crystal	symmetry	functional	average linear CTE at 300 K (r2SCAN) [ppm/K]
Ba3Li7Zn2Ni7Sn7	P4/nmm	ML-r2SCAN, quasi-harmonic to first order	20.1